Machine-learning estimates, not calculations

| Formula | Functional | Remark | Work of separation [J/m²] |
|---|---|---|---|
| Ni2Si(001) [Pnma]/Sc4C3(110) [I-43d] | estimated r²SCAN+rVV10 | this method failed a lab check: work of separation | 3.45 |
| R-3m Bi(0001) on I-42m Cu2CdSnS4(001) | estimated r²SCAN+rVV10 | this method failed a lab check: work of separation | 0.42 |